Surrogate-model predictions

With estimated HSE06, we obtain for Ta on Al's site next to interstitial Fe in θ-Al2O3 (remark: shallow levels aren't counted) a transition level above valence band (0/-1) of 6.21 eV.
Calculations on a complex of a vanadium interstitial and a Si-on-N antisite defect in beta-N4Si3 with ML-estimated HSE (remark: shallow levels aren't counted) yield a transition level above valence band (+3/+2) of 1.2 eV.
Calculations on the nearest-neighbour configuration of O at a site normally held by As and Re occupying one Ga site in zinc-blende GaAs with ML-estimated HSE06 (remark: shallow levels aren't counted) yield a transition level above valence band (0/-1) of 0.93 eV.
With surrogate HSE06, we obtain for the first-neighbour pair formed by Sc on the Si sublattice and a single Ag atom replacing Si in α-quartz SiO2 (remark: shallow levels aren't counted) a thermodynamic 0/-1 level above the valence band of 1.83 eV.
With ML-predicted HSE06, we obtain for Zn substituting for Be immediately neighbouring substitutional Ga on the Be site in α-BeO (remark: shallow levels aren't counted) a transition level above valence band (+2/+1) of 0.63 eV.
With estimated HSE06, we obtain for a nearest-neighbor pair of a Be_i interstitial and a S atom occupying a Ge site in diamond-cubic Ge (Fd-3m) (remark: shallow levels aren't counted) a position of the +2/0 level above the VBM of 0.35 eV.
Calculations on a complex of Hf at a site normally held by In and one Mg atom in place of a host In atom at nearest-neighbour separation in crystalline InGaZnO4, with Ga and Zn ordered in rows with estimated HSE06 (remark: shallow levels aren't counted) yield a +1/0 level, VBM-referenced of 0.17 eV.
With surrogate HSE06, we obtain for a complex of a B atom occupying a Cu site and substitutional C on the Cu sublattice in cuprite (Cu2O) (remark: shallow levels aren't counted) a thermodynamic charge transition level (+1/0) from the valence band of 1.5 eV.
With ML-estimated HSE06, we obtain for Cl occupying one N site and a single Sr atom replacing B side by side in BN (F-43m) (remark: shallow levels aren't counted) a 0/-1 charge-state transition energy above the VBM of 5.55 eV.
Calculations on the nearest-neighbour pair of the B-on-C substitution and the Ge-on-C substitution in 3C-SiC with ML-HSE06 (remark: shallow levels aren't counted) yield a transition level for 0/-1 relative to the VBM of 1.2 eV.
With estimated HSE06, we obtain for the F_i-Mn_i pair in diamond cubic Si (Fd-3m) (remark: shallow levels aren't counted) a +2/+1 charge-state transition energy above the VBM of 0.09 eV.
Calculations on a complex of a Cu atom occupying an Al site and Ga replacing a La atom in rhombohedral LaAlO3 with ML-HSE06 (remark: shallow levels aren't counted) yield a thermodynamic +2/+1 level above the valence band of 0.18 eV.
Calculations on the Zn vacancy next to the Sn-on-Zn substitution in zinc-blende ZnTe with estimated HSE06 (remark: shallow levels aren't counted) yield a transition level above valence band (+1/0) of 0 eV.
With estimated HSE06, we obtain for the Fe_Al-Ti_Al pair in wurtzite AlN (remark: shallow levels aren't counted) a transition level above valence band (-1/-2) of 5.47 eV.
Calculations on the S_W-Te_S pair in bulk 2H-WS2 with ML-predicted HSE06 (remark: shallow levels aren't counted) yield a -1/-2 charge-state transition energy above the VBM of 1.41 eV.
With estimated HSE06, we obtain for a Cu_i interstitial paired with interstitial fluorine in wurtzite GaN (remark: shallow levels aren't counted) a thermodynamic charge transition level (+1/0) from the valence band of 0.94 eV.